Estimates, from a fitted model

Columns: ML-estimated band gap [electron volts]; ML-estimated coefficient of thermal conductivity [W m⁻¹ K⁻¹]; ML-estimated bulk modulus B [GPa]; ML-estimated mean atomic volume [Å³/atom]
Pb2Ti3.97V0.03O9F2, 3.02, 1.7, 113, 12.50
Li1.3Cu0.7SnZnS4 (I-4), 2.02, 2.6, 53, 20.7
Tl2AgSbI6, 1.80, 0.23, 17.3, 38.3
Ba2AsBr, 1.67, 1.5, 27.2, 38.3
Na0.25Cu0.75AuSe4, 0.84, 1.1, 35.2, 23.2
Hf1.86Si0.14O4, 5.96, 4.5, 218, 11.32
La3AlO6 (Cmc21), 5.71, 2.8, 123, 15.47
K1.93Zn0.98Sn0.8755Hf0.1545Te4, 1.17, 0.58, 17.5, 32.9
Li0.01Na0.99TaO3 (Pnma), 4.01, 3.7, 167, 11.94
Tl6Hg3In4Si3Se18, 1.85, 0.34, 26.8, 28.0
Cu0.0597Ag1.9303Te, 0.33, 0.29, 56, 22.8
SiAg2TeS2, 1.99, 0.27, 50, 23.6
KSi0.04Ge0.96As, 0.93, 1.7, 33.8, 27.6
BaTi2MnO6, 2.29, 2.1, 128, 12.03
HoOBr (holmium oxybromide), 5.61, 3.4, 46.6, 19.86
Ag0.4Na0.6Te (Pnma), 0.79, 2.0, 24.5, 29.0
Na2Ga2GeSe6, 2.57, 1.0, 23.6, 26.4
Sr2V1.8P0.2O7, 3.08, 2.1, 68, 14.51
Tm2Ir2Se7, 0.85, 2.5, 81, 21.4
HfTiS4, 1.04, 4.1, 40.6, 20.7
La3MnAg3S7, 1.91, 0.79, 65, 22.1
Ag5BiS4, 1.12, 0.23, 45.9, 20.9
Mg2Sc6As2S3O13, 3.36, 2.6, 109, 13.63
AgSb0.3As0.7Se2 (Fm-3m), 0.94, 0.42, 55, 23.1
YAgHg2Se4, 1.03, 0.51, 47.3, 25.8
NaAlMo1.9S0.1O8 (C2/c), 4.11, 2.5, 51, 14.10
Ca3Yb2H2O5, 1.65, 3.1, 89, 13.11
SnS1.46Se0.54, 1.80, 3.4, 31.8, 23.6
EuMgGeS4, 2.45, 1.5, 45.4, 23.2
BiPbS2Cl, 1.39, 0.63, 40.7, 25.5
K0.96Na0.04GdGeS4, 3.27, 1.3, 28.3, 25.3
K3In8Te9, 1.20, 0.67, 19.4, 35.0